Surrogate-model predictions

## h-BN in P63/mmc, W_B-Be_i pair
ML-predicted HSE06 results
remark: shallow levels aren't counted
+3/+1 level relative to the VBM: 1.59 eV

## θ-Al2O3, Ga substituting for O next to Mo replacing an Al atom
ML-estimated HSE06 results
remark: shallow levels aren't counted
ε(+4/+3) above the valence band maximum: 1.69 eV

## 4H-SiC in P63mc, Zn_Si substitutional defect as a nearest neighbour of O at an interstitial site
surrogate HSE06 results
remark: shallow levels aren't counted
thermodynamic charge transition level (0/-1) from the valence band: 0.75 eV

## monoclinic HfO2 in P21/c, La on Hf's site next to Mn on Hf's site
surrogate HSE06 results
remark: shallow levels aren't counted
E(-1/-2) − E_VBM: 2.05 eV